Estimated by a model fitted to DFT

- TiSi2 (space group Fddd), vacancy-mediated Ag diffusion, C54, on Si's site, paired with a vacancy of Si: ML-r2SCAN migration barrier 1.62 eV
- ZnSe, -2 state of Sn_Zn–V_Zn pair, zinc-blende: ML-predicted r2SCAN kinetic barrier to long-range diffusion 1.57 eV